ML estimates for possibly hypothetical materials (not calculations):

ML-r2SCAN+rVV10 run on P-6m2 MoP(10-11) on Ibam Na3AgO2(110) (remark: this method failed a lab check) finished: work per unit area to separate the interface into two free surfaces = 1.59 J/m^2
ML-r2SCAN+rVV10 run on cubic Ge(110)/orthorhombic InS(100) interface (remark: this method failed a lab check) finished: work per unit area to separate the interface into two free surfaces = 0.91 J/m^2